# ML estimates for real and hypothetical materials

Task: estimate the ML-r2SCAN with hybrid band edges result for a 1L MoS2 channel with a Si0.9Mg0.1O1.9 dielectric (remark: a learned potential made the glass; this method failed a lab check).
Answer: conduction-band offset ΔEc (Si0.9Mg0.1O1.9 relative to MoS2) 2.98 eV